ML-r2SCAN+rVV10, quasi-harmonic to first order gives Ac₂InN (P6₃/mmc, hexagonal) a mean linear thermal expansion at 300 K by r2SCAN of 11.4 10⁻⁶/K.
ML-r2SCAN+U gives Zr₇VMo₈O₃₂ (C2, monoclinic) an energy of formation of -2.82 eV per atom.
ML-r2SCAN+rVV10 gives MoTeS (P-3m1, trigonal) a mean lattice thermal conductivity with one isotope of each element at 300 K by the Boltzmann equation in r2SCAN of 31.5 W/(m K).
ML-r2SCAN gives the (010) surface of Y3Ir (Pnma) a work function of 2.80 eV.
ML-r2SCAN predicts that largely disordered Al₃Ru on top of ZrO₂, with 7 O/nm² at the interface (remark: a learned potential made the glass) has a unrelaxed work of separation of 3.55 J/m².
ML-r2SCAN+rVV10 predicts that a (111) slab of La₃MgAg (Cmcm, orthorhombic) has a surface energy of 0.97 J/m².
ML-r2SCAN gives La₃Se₆Cl₂F₉ (P3m1, trigonal) a hole mass of 1.92 m_e.
ML-r2SCAN predicts that CrGa₂Ni₂SnIr₂ (Cmmm, orthorhombic) has a plasma frequency of 3.16 eV.
ML-r2SCAN+rVV10 predicts that SrCaZn₂Ni₂Sb₄ (P-1, triclinic) (remark: without LO-TO splitting) has a top optical phonon of 242 cm⁻¹.
ML-r2SCAN+rVV10 gives amorphous Zn–Ge–W–O (22.7 at.% Zn, 11.4 at.% Ge, 5.1 at.% W and 60.8 at.% O) (remark: a learned potential made the glass) a density of 5.46 g/cm³.
ML-HSE06 predicts that AgBS2 (I-42d) has an electronic permittivity of 6.59.
ML-r2SCAN predicts that a dilute Ag solute in Rh (P63/mmc) has a heat of solution from its element of 1.07 eV.